Neural-network predictions for real and hypothetical materials (not calculations)

Formula	Theory	Remark	Schottky barrier to the conduction band [eV]
NbB on an InAlAs2(110) substrate	ML-r2SCAN with HSE06 band edges	this method failed a lab check	0.5